{"compound": "ErGa₃/CdS(0001) metal-semiconductor junction", "method": "ML-r2SCAN with HSE06 band edges", "remark": "this method failed a lab check; 4f levels left out", "electron barrier [eV]": -0.39}
{"compound": "ZrAl₃/β-Ga₂O₃(010) metal-semiconductor junction", "method": "ML-r2SCAN with HSE06 band edges", "remark": "this method failed a lab check", "electron barrier [eV]": 0.06}
{"compound": "ScNi/O-terminated diamond(111) metal-semiconductor junction", "method": "ML-r2SCAN with HSE06 band edges", "remark": "this method failed a lab check", "electron barrier [eV]": 3.97}
{"compound": "ZrGa/diamond(110) metal-semiconductor junction", "method": "ML-r2SCAN with HSE06 band edges", "remark": "this method failed a lab check", "electron barrier [eV]": 4.27}
{"compound": "ScP/diamond(111) metal-semiconductor junction", "method": "ML-r2SCAN with HSE06 band edges", "remark": "this method failed a lab check", "electron barrier [eV]": 4.05}
{"compound": "Ti₅Sn₃/4H-SiC(0001) metal-semiconductor junction", "method": "ML-r2SCAN with HSE06 band edges", "remark": "this method failed a lab check", "electron barrier [eV]": 0.90}
{"compound": "Pd5B2 on InP(110)", "method": "ML-r2SCAN with HSE06 band edges", "remark": "this method failed a lab check", "electron barrier [eV]": 0.37}
{"compound": "Ta₃Sn/3C-SiC(001) metal-semiconductor junction", "method": "ML-r2SCAN with HSE06 band edges", "remark": "this method failed a lab check", "electron barrier [eV]": 0.38}